Rough figures, taken from calculations and perturbed at random.

The value we adopt for the approximate r2SCAN with HSE06 band edges hole barrier of a Gd$_3$Si$_5$/silicon(100) Schottky contact, with segregated Cl (remark: this method failed its lab check; 4f levels left out) is 0.78 eV.
Q: What is the approximate r2SCAN with hybrid band edges hole barrier for the amorphous Tm$_{0.7}$B$_{0.3}$O$_{1.5}$/4H-SiC interface (remark: a learned potential made the glass; 4f levels left out)? A: 2.4 eV.
For amorphous hafnium oxide with a MgNi metal gate (remark: a learned potential made the glass; doubtful), we find the approximate r2SCAN with HSE06 band edges hole barrier to be about 3.90 eV.
System: a Ru$_2$Si/silicon(111) Schottky contact, with segregated Ge (remark: this method failed its lab check); functional: approximate r2SCAN with HSE06 band edges; hole barrier: 1.04 eV.
We report the approximate r2SCAN with HSE06 band edges hole barrier for Yb on α-Ga2O3(11-20) (remark: this method failed its lab check) as about 4.7 eV.
At the approximate r2SCAN+rVV10 with HSE06 band edges level, the hole barrier for Fm-3m ErSb(100) on P-3m1 HfS2(0001) (remark: this method failed a lab check: a barrier's change between two metals on one substrate; 4f levels left out) is 1.4 eV.
We report the approximate r2SCAN+rVV10 with HSE06 band edges hole barrier for the zirconium carbide (100)/1L-MoSi$_2$N$_4$ junction (remark: this method failed a lab check: a barrier's change between two contacts, against spectra) as about 2.28 eV.
[approximate r2SCAN+rVV10 with HSE06 band edges] The hole barrier for the tetragonal molybdenum dioxide (001)/monoclinic lanthanum vanadate (001) interface (remark: this method failed a lab check: a barrier's change between two metals on one substrate) is about 3.56 eV.
Evaluating the hole barrier for an indium/AlGaN$_2$(000$\bar{1}$) Schottky contact (remark: this method failed its lab check) with approximate r2SCAN with HSE06 band edges gives 2.1 eV.
Evaluating the hole barrier for a ditungsten boride/zinc sulfide (001) Schottky contact (remark: this method failed its lab check) with approximate r2SCAN with HSE06 band edges gives 1.6 eV.
The approximate r2SCAN with HSE06 band edges prediction for the hole barrier of an AuCu$_3$/boron phosphide (110) Schottky contact (remark: this method failed its lab check) is about 0.42 eV.
Our approximate r2SCAN with HSE06 band edges estimate of the hole barrier for a Ti$_2$Cu$_3$/aluminum phosphide (001) Schottky contact (remark: this method failed its lab check) is 1.48 eV.
Turning to the amorphous B$_{0.6}$La$_{0.4}$O$_{0.91}$N$_{0.39}$/1L-WSe$_2$ interface (remark: a learned potential made the glass; this method failed its lab check), the approximate r2SCAN with hybrid band edges hole barrier amounts to about 1.0 eV.
In the case of a titanium aluminide/InGaP$_2$(110) Schottky contact (remark: this method failed a lab check: a barrier's change between two contacts on one III–V crystal; this method failed a lab check: a barrier's change between two nitrides or other such compounds on Si or Ge), the hole barrier from approximate r2SCAN with HSE06 band edges is 1.10 eV.
If you need the hole barrier for a ScCo/aluminum nitride (10$\bar{1}$0) Schottky contact (remark: this method failed its lab check), approximate r2SCAN with HSE06 band edges gives 3.3 eV.
At the approximate r2SCAN with HSE06 band edges level, the hole barrier for a Ti$_3$Cu$_4$/Ga$_2$AsSb(001) Schottky contact (remark: this method failed its lab check) is 0.0 eV.
The approximate r2SCAN+rVV10 with HSE06 band edges result for the hole barrier of P6/mmm YCu5(10-10) on Fm-3m BaO(100) (remark: this method failed a lab check: a barrier's change between two metals on one substrate) is about 2.40 eV.
